Estimated by a model fitted to DFT

We ran surrogate HSE06 on the (Sr_Hf + Na_i) complex in o-HfO2 (space group Pca2_1) and found that its E_b (energy cost of separating the pair) for (Sr_Hf-Na_i)′′′ from Sr_Hf′′ + Na_i′ is 0.28 eV.
When N on O's site next to a vacancy of Si in alpha-quartz SiO2 (space group P3221) is calculated with ML-estimated HSE06 (remark: shallow levels aren't counted), the (1+/0) defect level above the top of the valence band is 2.85 eV.
When Si on C's site next to interstitial Co in C (space group Fd-3m) is calculated with ML-predicted HSE06, the E_b (energy cost of separating the pair) for neutral defects is 0.13 eV.
We ran estimated HSE06 on the (Ag_Al + Zn_Al) complex in alpha-Al2O3 (space group R-3c) (remark: shallow levels aren't counted) and found that its (2+/1+) defect level above the top of the valence band is 0.06 eV.
We ran ML-estimated HSE06 on N interstitial migration in GaP (charge state +1) and found that its migration barrier is 1.62 eV.
We ran ML-estimated HSE06 on Ga on Zr's site next to Te on O's site in monoclinic ZrO2 (space group P21/c) and found that its E_b (energy cost of separating the pair) for (Ga_Zr-Te_O)^{•••} from Ga_Zr′ + Te_O^{••••} is 2.89 eV.
When the (Ga_Al + N_Al) complex in AlN is calculated with ML-estimated HSE06, the E_b (energy cost of separating the pair) for E_F at the CBM is 0.21 eV.
When the (Li_La + Ta_Al) complex in rhombohedral perovskite AlLaO3 is calculated with ML-HSE06 (remark: shallow levels aren't counted), the (2+/1+) defect level above the top of the valence band is 0.34 eV.